Rough figures, taken from calculations and perturbed at random

Formula  Symmetry  System  Method  Remark  Result
4H-silicon carbide  P63mc, No. 186  complex of phosphorus substituting for silicon and vanadium substituting for silicon  approximate HSE06  -  pairing energy (> 0 is attractive) for (P_Si-vanadium_Si)^+ from P_Si^+ + vanadium_Si^0 -0.06 eV
monoclinic Ga2O3  -  nearest-neighbor pair of Si at a Ga site and substitutional S on the O sublattice  approximate HSE06  -  stabilization energy of the pair in S_O(0) + Si_Ga(+1) → S_O–Si_Ga(+1) -0.43 eV
cubic diamond (C)  -  B on C's site next to Si on C's site  approximate HSE06  -  transition level for +1/0 relative to the VBM -0.32 eV
α-quartz SiO2  P3221  Cu_i defect as a nearest neighbour of Zr occupying one Si site  approximate HSE06  the host may rearrange around Zr_Si–Cu_i(-1); the host may rearrange around Cu_i(-1)  binding energy (positive if they attract) (Fermi level at the conduction band's bottom) 0.58 eV
monoclinic HfO2  P21/c  extra, interstitial Li atom beside a S atom occupying an O site  approximate HSE06  some electrons of S_O–Li_i(0) may be the host's own; a level of S_O–Li_i may be missing  complex binding energy, S_O(0) + Li_i(0) → S_O–Li_i(0) 0.2 eV
diamond cubic Si  Fd-3m  Cu_i defect immediately neighbouring C on the Si sublattice  approximate HSE06  the host may rearrange around C_Si–Cu_i(-1)  binding energy at E_F = the conduction band's bottom 0.7 eV
cubic AlAs  -  complex of C substituting for As and a H interstitial  approximate HSE06  -  binding energy (Fermi level at mid-gap) 1.26 eV
HfZrO4  Pc  F on O's site next to Y on Zr's site, an ordered alloy  approximate HSE06  -  ε(0/-2) measured down from the conduction band edge 0.14 eV
CuAu-I ordered InGaAs2  P-4m2  Si at a site normally held by In adjacent to Si at a site normally held by Ga, an ordered alloy  approximate HSE06  Si_Ga–Si_In(+2) can rearrange into a lower defect  E_B (neutral) 0.24 eV
sapphire (Al2O3)  -  complex of substitutional yttrium on the aluminum sublattice and the oxygen vacancy  approximate HSE06  -  -1/-2 charge-state transition energy above the VBM 7.95 eV
SnO2  -  +2 state of S_i, rutile  approximate r2SCAN  -  migration energy (along [0 0 1]) 1.09 eV
monoclinic ZrO2  P21/c  Cl atom occupying an O site paired with a V_O vacancy  approximate HSE06  -  complex binding energy with E_F at mid-gap 0.88 eV
bulk 2H-WSe2  -  first-neighbour pair formed by a single W vacancy and an empty Se lattice site  approximate HSE06  v_Se–v_W(-3) may not be converged; the host may rearrange around v_Se–v_W(-2)  transition level above valence band (-2/-3) 1.36 eV
crystalline InGaZnO4, with Ga and Zn ordered in rows  -  Al in place of one Ga atom next to an Al atom occupying a Ga site  approximate HSE06  -  energy released by the reaction Al_Ga(0) + Al_Ga(0) → Al_Ga–Al_Ga(0) -0.08 eV
wurtzite GaN  -  B on the Ga sublattice in the first coordination shell of the Be interstitial  approximate HSE06  -  thermodynamic +2/0 level above the valence band 2.83 eV
2H-MoS2  -  W substituting for Mo and one H atom in an interstitial position side by side  approximate HSE06  -  charge-neutral pair binding energy 0.22 eV
TiN  Fm-3m  vacancy-mediated indium diffusion, rock-salt, on Ti's site, paired with a vacancy of Ti  approximate r2SCAN  -  migration energy (in all three dimensions) 4.36 eV
rock-salt MgO  -  vacancy-mediated Ca_Mg (V_Mg partner) in the -2 charge state  approximate r2SCAN  -  rate-limiting migration barrier (in all three dimensions) 2.31 eV
α-Ge  -  Al at a site normally held by Ge immediately neighbouring Si at a site normally held by Ge  approximate HSE06  -  binding energy (positive if they attract) (Fermi level at mid-gap) 0.03 eV
Au  Fm-3m  rhenium hopping via vacancies, fcc, on Au's site, paired with a vacancy of Au  approximate r2SCAN  -  migration energy (in all three dimensions) 1.19 eV
zinc-blende InP  -  nearest-neighbor pair of the In vacancy and substitutional C on the P sublattice  approximate HSE06  C_P–v_In(+3) can rearrange into a lower defect; C_P–v_In can rearrange into a lower defect; v_In(0) can rearrange into a lower defect; the host may rearrange around v_In(0); v_In can rearrange into a lower defect  binding energy (positive if they attract) (C_P(-1) + v_In(0) + 4 h⁺ → C_P–v_In(+3)) 2.5 eV
HfSiO4  I41/amd  B replacing a Si atom paired with a La atom occupying a Hf site  approximate HSE06  -  neutral-state association energy 1.62 eV
zinc-blende GaAs  F-43m  hydrogen interstitial beside boron at a gallium site  approximate HSE06  -  complex binding energy with E_F at the valence band's top 0.1 eV
NiSi  -  P_Si bound to a nearest-neighbour Si vacancy, orthorhombic  approximate r2SCAN  -  kinetic barrier to long-range diffusion (at least along [0 1 0]) 1.8 eV
beta-Si3N4  -  phosphorus substituting for silicon beside boron in place of one silicon atom  approximate HSE06  -  binding energy with pair and constituents neutral 4.78 eV
A-La2O3  -  Si_La substitution paired with Si in place of one La atom  approximate HSE06  -  energy lowering upon pairing, Si_La(-1) + Si_La(+1) → Si_La–Si_La(0) 0.99 eV
LiTaO3  R3c  Na_i, q = +1, rhombohedral  approximate HSE06  -  diffusion barrier (in all three dimensions) 2.31 eV